Estimates, from a fitted model

# ML-estimated fundamental gap [electronvolts]
V$_4$CaAg$_2$S$_{12}$: 0.64
Gd2InVO7: 3.19
CaH$_2$Se$_2$O$_6$: 5.07
Er2CuO4: 1.67
LiSrPSe$_4$: 2.59
NaFeMo2S8: 1.27
Co7Bi4Te13: 0.04
NaTiSbIBr: 0.88